Surrogate-model predictions

| formula | symmetry | case | method | result |
|---|---|---|---|---|
| ZnTe | F-43m | interstitially diffusing Sn carrying total charge +2, zinc-blende | ML-estimated r2SCAN | rate-limiting migration barrier 1.08 eV |
| CdTe | F-43m | La substituting Cd and migrating via a Cd vacancy in charge state -1, zinc-blende | ML-estimated r2SCAN | migration barrier 1.43 eV |